Estimates, from a fitted model

# ML-estimated energy gap [eV]; ML-estimated bulk modulus [GPa]; ML-estimated thermal conductivity k [W/(cm K)]; ML-estimated Debye temperature [K]
LiPt$_2$S$_3$ | 1.29 78 0.083 234
Nd$_2$Mg(SeO$_3$)$_4$ | 4.67 52 0.0143 313
Sn2SbS1.59Se0.41I3 | 1.55 20.4 0.00470 146
SiBr4O12 | 4.93 26.1 0.0198 276
monoclinic RbYSiO$_4$ [P2$_1$] | 6.69 74 0.0184 423
PbTe$_{0.6}$Se$_{0.3325}$O$_{0.0175}$S$_{0.05}$ | 0.31 43.9 0.0101 166
Cs2Mn0.1Cd0.9Cl4 | 4.40 16.9 0.0069 145
Ga$_2$Se$_{0.8}$Te$_{2.2}$ | 1.25 35.6 0.0169 206